AlP/In0.125Ga0.875As0.4375P0.5625 on Ge(001) by ML-HSE06 with spin–orbit coupling (remark: this method failed a lab check) => E_v(first layer) - E_v(second layer) -0.71 eV
AlSb/InₓGa₁₋ₓSb (x = 0.625) heterojunction, coherently strained to (001)-oriented InAs by ML-HSE06 with spin–orbit coupling (remark: this method failed a lab check) => E_v(first layer) - E_v(second layer) -0.64 eV
In₀.₁₈₇₅Ga₀.₈₁₂₅As₀.₁₈₇₅P₀.₈₁₂₅/AlAs₁₋ₓPₓ (x = 0.4375) heterojunction, coherently strained to (110)-oriented ZnSe by ML-HSE06 with spin–orbit coupling (remark: this method failed a lab check) => E_v(first layer) - E_v(second layer) 0.39 eV
AlₓGa₁₋ₓAs (x = 0.4375)/InₓAl₁₋ₓAs (x = 0.3125) heterojunction, coherently strained to (001)-oriented InP by ML-HSE06 with spin–orbit coupling (remark: this method failed a lab check) => E_v(first layer) - E_v(second layer) 0.25 eV
In₀.₃₇₅Ga₀.₆₂₅As₀.₈₇₅P₀.₁₂₅/In₀.₈₇₅Al₀.₁₂₅As₀.₁₈₇₅P₀.₈₁₂₅ heterojunction, coherently strained to (001)-oriented In₀.₅Ga₀.₅As by ML-HSE06 with spin–orbit coupling (remark: this method failed a lab check) => E_v(first layer) - E_v(second layer) 0.41 eV
InₓGa₁₋ₓSb (x = 0.25)/AlₓGa₁₋ₓSb (x = 0.875) heterojunction, coherently strained to (001)-oriented GaSb by ML-HSE06 with spin–orbit coupling (remark: this method failed a lab check) => E_v(first layer) - E_v(second layer) 0.47 eV
InₓGa₁₋ₓAs (x = 0.5)/InAs heterojunction, coherently strained to (001)-oriented AlP₀.₂₅Sb₀.₇₅ by ML-HSE06 with spin–orbit coupling (remark: this method failed a lab check) => E_v(first layer) - E_v(second layer) 0.00 eV
InₓGa₁₋ₓAs (x = 0.8125)/In₀.₈₁₂₅Ga₀.₁₈₇₅As₀.₈₇₅Sb₀.₁₂₅ heterojunction, coherently strained to (001)-oriented In₀.₇₅Al₀.₂₅As by ML-HSE06 with spin–orbit coupling (remark: this method failed a lab check) => E_v(first layer) - E_v(second layer) -0.17 eV
GaAs₁₋ₓSbₓ (x = 0.0625)/Al₀.₅₆₂₅Ga₀.₄₃₇₅As₀.₃₁₂₅P₀.₆₈₇₅ heterojunction, coherently strained to (001)-oriented GaAs by ML-HSE06 with spin–orbit coupling (remark: this method failed a lab check) => E_v(first layer) - E_v(second layer) 0.65 eV
InP/In0.25Al0.75As0.8125Sb0.1875 on InP(001) by ML-HSE06 with spin–orbit coupling (remark: this method failed a lab check) => E_v(first layer) - E_v(second layer) -0.32 eV
In0.375Al0.4375Ga0.1875As/Zn0.1875Cd0.8125Se on InP(110) by ML-HSE06 with spin–orbit coupling (remark: this method failed a lab check) => E_v(first layer) - E_v(second layer) 0.61 eV
InₓAl₁₋ₓN (x = 0.375)/AlₓGa₁₋ₓN (x = 0.25) heterojunction, coherently strained to (0001)-oriented GaN by ML-HSE06 with spin–orbit coupling (remark: this method failed a lab check) => E_v(first layer) - E_v(second layer) 0.25 eV